Estimates, from a fitted model

For each compound: ML-estimated bandgap [electron-volts]; ML-estimated volume per atom [Å³/atom]
Nd0.2Ce0.8Cd3P3 is 0.73 23.3
H7Mg2RbRu is 3.0 12.29
NiAgAsSe4 is 0.9 21.5
Rb3Cu1.96Ag0.04Cl7 is 1.9 27.4
AgHg2Al0.94In0.06Se4 is 0.9 26.1
Cs2Hf3Se7 is 1.3 30.7
RbYMgWO6 is 3.7 12.96
Rh2BN3O12 is 2.6 12.36
HfLi2Cl6 is 5.5 22.3
NaCu3TiSe4 (P-43m, #215) is 1.8 22.0
Li2ZrTeS6 is 1.9 20.9
Al0.35In0.65P is 2.2 23.5
K0.95Rb0.05H is 5.0 23.7
Cs3Nd2Cu3S7 is 2.0 25.6
Li0.16Ag0.84GaO2 is 2.9 12.49
BaK2Sn0.95Si0.05S4 is 3.3 28.6